# Approximate values from a learned model for materials that may not exist

With ML-r2SCAN meta-GGA, we obtain for RhSi2Ga5 in Immm a Young's modulus of 87 GPa.
With ML-r2SCAN meta-GGA, we obtain for Hf2ZrN in Pnna a Young's modulus of 224 GPa.
Calculations on Ca7FeMn24O48 in Cmmm with ML-r2SCAN meta-GGA yield a Young's modulus of 197 GPa.
Calculations on YMo5As in P4/mmm with ML-r2SCAN meta-GGA yield a Young's modulus of 188 GPa.